Formula; Space group; Method; High-frequency dielectric constant
FeGd₄O₂₄Ru₃Sb₃Se; P3m1; ML-HSE06 hybrid DFT; 4.92